Estimates for ideal, clean interfaces

Tc(101̄1) [P6₃/mmc] grown on Zr₂InN(0001) [P6₃/mmc] was studied in ML-predicted r2SCAN+rVV10, where its work of separation equals 4.96 J/m².
Within ML-predicted r2SCAN+rVV10, Ti₅Al₂C₃(0001) [R3̄m] grown on Ta₂O₅(100) [C2/c] (remark: this method failed a lab check: work of separation) is found to have a work of separation of 3.23 J/m².